Estimates, from a fitted model

# ML-estimated band gap [electronvolts]
monoclinic AuBr₂.₅Cl₀.₅ (C2/m, #12), 1.60
BaAsS3, 2.76
KAsPt₂S₆, 1.75
Mn2TiS4 (C2/m), 1.09
Tl₂Ti₂O₆.₇₉S₀.₂₁, 3.00
MnAu₂Ge₂Se₆, 1.54
MoO₁₀Sr₃Te₂, 3.57
KIn2AsTe2, 1.15
Al₀.₉Ga₀.₁As₀.₆Sb₀.₄, 1.62
Te₀.₉S₀.₁, 0.54
GePb₂O₄, 3.19
Mg₂SiSe₄, 3.02
RbTa₄N₇, 1.62
CuI₀.₄Br₁.₆O₆, 2.70
BaAg₂SiSe₄, 1.79
NaSbS₂O₈, 4.60
Hg0.21Zn0.79Te (Pmn21), 1.37
SrVPO₂, 0.43
Bi₂Br₀.₈₅Cl₀.₁₅NdO₄, 2.26
Cu2TeS3, 1.32
Tl1.98Li0.02GePbS4, 2.01
CsNdZnSe3, 2.52
EuS₃, 1.52
RbBa2(AsS3)5, 2.54
ZnY₂Se₄, 1.81
Hg0.99C0.01MoO3, 1.60
HfS₀.₆₃Se₁.₃₇, 1.34
NdFe2SiHO7, 2.42
Cs₀.₉₇K₀.₀₃CeCdSe₃, 2.38
Bi₂₅Fe₀.₉Ga₀.₁O₃₉, 2.75
SnH3CBr3, 3.22
AgMg2GaTe4 (I-42m), 1.87